Estimates, from a fitted model

Columns: ML-estimated band gap energy [eV]; ML-estimated ΔH_f [eV per atom]
Mg₄Sr₂SbAs₃, 1.4 -1.02
Mo0.3W0.7S2 (P63/mmc), 2.0 -0.93
InRh₀.₀₂Ga₀.₉₈ZnO₄, 3.3 -2.03
Bi0.4C0.6O2, 3.9 -1.38
ZnP, 1.2 -0.30
Pt₅Cd₂Se₁₆, 1.1 -0.37
SmCdAsO, 1.7 -1.91
CrBa₂Ge₂S₆O, 2.3 -1.47
Ce2SeO2, 2.3 -3.43
SbON, 2.6 -0.48
AgP₃O₈, 5.0 -2.09
Sr₂Mg₀.₉₉Fe₀.₀₁V₂H₄O₁₀, 3.0 -2.33
LiTi2Mn3Se6, 0.8 -1.10
LaF0.2I1.8, 1.5 -1.85
Tl₄Zr₃Se₁₄, 1.1 -0.79
NaLaP3.92Se0.08S12, 3.0 -0.75
Sr₃Cl₀.₀₆I₂.₉₄BiS₃, 1.8 -1.63
In0.9979Fe0.0021N, 0.8 -0.08
Zr4H12PtS2Cl2O2, 2.6 -1.06
RuSi₀.₁₅Ge₀.₈₅, 0.21 -0.40
SiGaTe₃, 1.0 -0.30
Sm₄Te₃O₄, 1.5 -2.84
InGd₂B₂Sb₅S₁₉, 2.0 -0.65
Bi₅La₃O₁₂, 2.9 -2.21
Gd₀.₀₈Pr₀.₉₂PS₄, 3.2 -1.29
Ga₄BaO₇, 4.6 -2.46
Bi₀.₀₃₉₆Y₀.₀₀₀₄Te₀.₀₆Pb₀.₉₈Se₀.₉₈, 0.21 -0.48
SbAsSnS₄, 1.6 -0.34
Ge₀.₃Ti₀.₇O₂, 3.1 -2.86
AlVTi₂O₈, 3.1 -3.05
monoclinic Bi₄BaSe₇ (Pc, #7), 0.54 -0.63
Cs2AgBi0.64Sb0.36Br6, 2.1 -1.24